Calculated results with some random noise added

According to approximate HSE06, the C monovacancy as a nearest neighbour of the P-on-Si substitution in beta-SiC has an energy of the +1/0 transition above the valence band top of 2.54 eV.

According to approximate HSE06, Sr at a Hf site in HfZrO4 in Pc (an ordered alloy) (remark: the host may rearrange around Sr_Hf(+2); the host may rearrange around Sr_Hf(+1)) has a transition level above valence band (+2/+1) of 0.29 eV.

At the approximate HSE06 level, interstitial H in the first coordination shell of a single F interstitial in α-quartz SiO2 in P3221 shows a 0/-2 ionization level above the VBM of 6.6 eV.

According to approximate HSE06, a complex of C in place of one O atom and Nb replacing a Hf atom in m-HfO2 has a E(+2/-1) − E_VBM of 2.95 eV.